Estimated by a model fitted to DFT

compound & symmetry & case & theory & remark & result \\
\hline
rutile TiO2 & P42/mnm & Be on Ti's site next to Ti on O's site & ML-predicted HSE06 hybrid DFT & shallow levels aren't counted & transition level above valence band (+6/+4) 0.59 eV \\
theta-Al$_{2}$O$_{3}$ & - & aluminum-site strontium complexed with the chlorine interstitial & surrogate HSE06 hybrid DFT & - & binding energy (positive if they attract) (Sr_Al(-1) + Cl_i(-1) → Sr_Al–Cl_i(-2)) 0.23 eV \\